Estimated by a model fitted to DFT

crystal  case  functional  remark  transition level above valence band (+4/+3) [eV]
bixbyite In2O3  nearest-neighbour pair of Ge on the In sublattice and one Cr atom in an interstitial position  ML-estimated HSE06  shallow levels aren't counted  0.98